Estimated by a model fitted to DFT

ML-HSE06 predicts that Be on Zn's site next to P on O's site in InGaZnO4 (P2/m) (an ordered alloy) has a neutral-state association energy of 0.49 eV.

ML-estimated HSE06 predicts that the Zn_Si-V_Si complex in sinoite (Si2N2O) has a binding energy for all-neutral constituents of 2.28 eV.

estimated HSE06 gives an O_Ge substitution beside carbon replacing a germanium atom in Ge-I a binding energy when E_F lies at the valence band's top of 0.59 eV.

ML-predicted HSE06 predicts that the La-on-Hf substitution with P on the Hf sublattice as its nearest neighbour in monoclinic HfO2 (P21/c) has a binding energy of the neutral pair of 4.4 eV.